Estimates, from a fitted model

ML-estimated band gap [eV]:
NaCu3Sn2Se0.3O5.7 1.93
Cs2SnBr0.1Cl5.9 4.56
TmBiP2O8 4.38
NiTlSe1.7S0.3 0.61
Ba2PrGaSe5 (Cmc21) 2.13
Ti0.94Hf0.06S2 0.79
AgBS2 3.36
Cs3NbS4 3.29
LiGa0.8In0.2Te2 (I-42d) 1.96
EuHgGeS4 2.35
ZnCu2Sn0.28Ge0.72S4 1.93
GdHTe2S8 1.86
Ba2Sn0.3Pb0.7O4 1.87
Fe(InS2)3 1.36
RbTaTl2Se4 1.95
Al0.5Ge0.5 0.75
CsGaGeSe4 2.46
KNb2B3S10 2.06
Na2As3HC3O3 2.85
SnAsSe0.15S2.85 1.79
Zn2TeO3 3.10
K2Sn(PS3)2 2.62
Bi0.9In0.1B3O6 4.27
O0.02As1.98S5 2.44
Ag2In2SiS6 2.41
Cd0.93Hg0.07Se 1.44
CsPrMg2O4 4.84
Li4.47Al0.53TeO6 4.91
Ni0.9Pt0.1O 3.40
AsSe6Zn2Ni (C2/c) 1.24
RbEuPdO3 1.76
Li0.13Cu1.87SnS3 1.04